# A fitted model's guesses

ML-r²SCAN predicts that Ge at infinite dilution in Sr (strontium) (space group Fm3̄m, #225) has a ΔH_sol (elemental solute reference) of -0.71 eV.
ML-r²SCAN+rVV10 gives melt-quenched amorphous Sn–Hf–O (26 at.% Sn, 7.3 at.% Hf and 66.7 at.% O) (remark: a learned potential made the glass) a density of 7.18 g cm⁻³.